Machine-learning estimates, not calculations

ML-predicted HSE06 predicts that Al on Hf's site next to a vacancy of Hf in monoclinic HfO2 in P21/c (remark: shallow levels aren't counted) has a transition level above valence band (0/-1) of 1.23 eV.

surrogate HSE06 gives an O interstitial defect adjacent to a Mn substitutional on Ga in α-GaN (remark: shallow levels aren't counted) a transition level above valence band (+1/0) of 0.79 eV.